Learned estimates of DFT results (not first-principles results)

[ML-HSE06+SOC] interface of Ge with AlAs1−xPx (x = 0.5625) on Si0.6875Ge0.3125(001) (remark: this method failed a lab check): conduction band step from Ge to AlAs0.4375P0.5625 = -0.38 eV
[ML-HSE06+SOC] interface of GaAs1−xPx (x = 0.1875) with Al0.5625Ga0.4375As0.4375Sb0.5625 on InP(001) (remark: this method failed a lab check): conduction band step from GaAs0.8125P0.1875 to Al0.5625Ga0.4375As0.4375Sb0.5625 = 0.73 eV
[ML-HSE06+SOC] interface of InxAl1−xAs (x = 0.875) with Al0.4375Ga0.5625As0.4375Sb0.5625 on GaSb(001) (remark: this method failed a lab check): conduction band step from In0.875Al0.125As to Al0.4375Ga0.5625As0.4375Sb0.5625 = 0.76 eV
[ML-HSE06+SOC] interface of In0.625Al0.0625Ga0.3125As with HgxCd1−xS (x = 0.1875) on GaSb(001) (remark: this method failed a lab check): conduction band step from In0.625Al0.0625Ga0.3125As to Hg0.1875Cd0.8125S = 0.12 eV
[ML-HSE06+SOC] interface of In0.8125Al0.125Ga0.0625As with AlAs1−xSbx (x = 0.5625) on Al0.625Ga0.375Sb(001) (remark: this method failed a lab check): conduction band step from In0.8125Al0.125Ga0.0625As to AlAs0.4375Sb0.5625 = 0.95 eV
[ML-HSE06+SOC] In0.4375Ga0.5625As0.9375Sb0.0625/In0.5625Al0.1875Ga0.25As on InP(001) (remark: this method failed a lab check): conduction band step from In0.4375Ga0.5625As0.9375Sb0.0625 to In0.5625Al0.1875Ga0.25As = 0.15 eV
[ML-HSE06+SOC] interface of In0.1875Al0.5625Ga0.25Sb with GaP1−xSbx (x = 0.9375) on InP(001) (remark: this method failed a lab check): conduction band step from In0.1875Al0.5625Ga0.25Sb to GaP0.0625Sb0.9375 = -0.01 eV
[ML-HSE06+SOC] interface of Ge with Al0.5Ga0.5As0.8125Sb0.1875 on GaAs(001) (remark: this method failed a lab check): conduction band step from Ge to Al0.5Ga0.5As0.8125Sb0.1875 = 0.23 eV